These notes report only estimates from a machine-learned model of what the named methods would give, not calculations or measurements. Some random noise has been added.

Checked the ML-estimated r2SCAN+rVV10 interfacial work of separation for Os(0001) on Nb2O5(110) (B-type pentoxide type) with 13.6 atoms/nm² of O between them (remark: this method failed a lab check: a work of adhesion's change between two substrates) and got about 0.6 J/m².
Question: For Fe(110) on Al-terminated LiAlO2(101) (γ-LiAlO2 type) with S impurities at 4.8e14 cm⁻² where the two meet (remark: not checked against measurements), what is the interfacial work of separation in ML-estimated r²SCAN? Answer: about 0.3 J/m².
Entry for Os(0001) in contact with MoN(0001) (δ-MoN type) across an interface containing S at a coverage of 0.62 ML (remark: not checked against measurements): ML-estimated r²SCAN relaxed work of adhesion = about 1.1 J/m².
The ML-estimated r²SCAN prediction for the work of separation of the interface between Pb(111) and B-terminated ZrB2(0001) (aluminium diboride type) containing 12.8 atoms of B per square nanometre (remark: not checked against measurements) is 0.5 J/m².
In this work, the interfacial work of separation (both surfaces relaxed, impurity retained by the one that binds it more strongly) for CuZn(110) on Zr-terminated Zr2SnC(0001) (211 MAX type) with C impurities at 1.0e15 cm⁻² between them (remark: this method has passed no lab check, and failed one on pairs that react) at the ML-estimated r2SCAN+rVV10 level is about 2.5 J/m².
